Within ML-DFT-r2SCAN, a neutral Ti vacancy in Ti9SnSi2C6 (R3m) (Ti-rich) is found to have an energy of formation of 4.03 eV.